Machine-learned estimates follow: all values approximate what the named method would give, and none is a calculation or measurement. Some random noise has been added.

For a system consisting of the nearest-neighbour pair of Se at a site normally held by O and interstitial Ni in rutile GeO2, the surrogate HSE06 neutral-state binding energy is 1.0 eV.
The surrogate HSE06 number for the pairing energy (isolated neutral defects minus neutral pair, positive if bound) of the first-neighbour pair formed by an extra Co atom between lattice sites and Al occupying one Ga site in β-Ga2O3 is about 0.9 eV.
Note that the surrogate HSE06 binding energy (separated minus paired, all defects neutral) for Ni at an interstitial site and Ti substituting for Si on neighbouring sites in 3C-SiC is about 0.8 eV.
When a complex of one Li atom in an interstitial position and one Nb atom in an interstitial position at nearest-neighbour separation in LaAlO3 (remark: all defects neutral) is treated with surrogate HSE06, the defect-pair binding energy is 0.9 eV.
For the Ba-on-Mo substitution and a single H atom replacing S side by side in bulk 2H-MoS2, the binding energy (drop in energy from two distant neutral defects to one neutral pair) at the surrogate HSE06 level of theory is 2.43 eV.
Modelling one F atom in place of a host Se atom with Si at a site normally held by Se as its nearest neighbour in WSe2 (P63/mmc) with surrogate HSE06, one finds that the defect-pair binding energy (all species neutral, positive for attraction) is about 0.8 eV.
[surrogate HSE06] The neutral-state binding energy for the Ru interstitial and Na at an interstitial site side by side in CaF2 (Fm-3m) is 0.49 eV.
What does surrogate HSE06 give for the pair dissociation energy (energy needed to split the neutral pair into isolated neutral defects) of the C-on-Zr substitution and Cu at an interstitial site side by side in monoclinic ZrO2? 2.0 eV.
Method: surrogate HSE06; property: defect-pair binding energy; structure: a pair of adjacent defects in rock-salt MgO comprising the Hf_i defect and the N-on-O substitution (remark: all defects neutral); value: 5.7 eV.
The predicted binding energy (neutral pair relative to its separate neutral parts, positive if bound) for a complex of the N adatom and a single Al adatom at nearest-neighbour separation in monolayer MoS2, using surrogate HSE06, is 2.4 eV.
For Cr at a site normally held by Zn paired with interstitial Sc at nearest-neighbour distance in InGaZnO4, the neutral-state binding energy expected from surrogate HSE06 is -0.9 eV.
For one Se atom in place of a host N atom directly beside an extra O atom between lattice sites in bulk hexagonal BN, surrogate HSE06 gives the complex binding energy (sum of the two neutral formation energies minus that of the neutral pair) as about 5.0 eV.
The predicted defect binding energy (pair and separate parts all uncharged, positive means bound) for Br on the Se sublattice directly beside the Pt-on-W substitution in monolayer WSe2, using surrogate HSE06, is 2.73 eV.
